Estimated by a model fitted to DFT

With surrogate r2SCAN meta-GGA, we obtain for As migration by the interstitial mechanism in ZrO2 (P21/c) (monoclinic, charge +1) a migration barrier of 2.68 eV. Calculations on Ti_{i} migration in silicon carbide (F-43m, #216) (3C, q = 0) with ML-predicted r2SCAN meta-GGA yield a migration barrier of 2.31 eV. Calculations on In migration by the vacancy mechanism in HfO2 (Pca21) (polar orthorhombic, on Hf's site, paired with a vacancy of Hf, charge -5) with ML-r2SCAN meta-GGA yield a migration barrier of 2.42 eV. With surrogate HSE06 hybrid DFT, we obtain for a Li interstitial defect adjacent to a Li interstitial defect in low quartz (silica) (remark: shallow levels aren't counted) an E(2+/0) - E_VBM of 4.97 eV.